Estimates, from a fitted model

Table. ML-estimated specific electrical resistance [μΩ cm].
SnW: 79
Mn2Si: 128
CoCu3N: 78
Al2Pt3: 46.9
TbSiOs: 116
MoC0.9466N0.0604: 36.8
Cs24Si136: 110
R-3m Sn2KP2: 121
VCd2: 53
TiMn2FeC2: 121
P4/nmm Pt2CeAs2: 97
Cu3PrSi: 31.2
Pr2Ni17: 26.7
SnRuSc: 125
Hf3Te4: 203
I4/mmm Co5Ga2Ce: 103
Cd4AgNd: 29.7
Ni2C: 36.2
HoB2Pt2O: 80
Ir2Cd2O7 pyrochlore: 604
ZrSb: 114
PtB12: 26.6
Mn6MgSi6: 141
Ta0.96Nb0.04Se2: 226